Surrogate-model predictions

* HfO₄Si (I4₁/amd), complex of As incorporated on the Si sublattice and a vanadium interstitial: ML-estimated HSE06 pair binding energy (energy cost of separating the pair) for neutral pair from neutral constituents 2.87 eV